Estimates for ideal, clean interfaces

With ML-predicted r2SCAN+rVV10, we obtain for orthorhombic KAuO$_2$(011) covered by orthorhombic Nb$_5$B$_6$(010) (remark: this method failed a lab check: work of separation) an ideal work of separation of 4.55 J/m^2.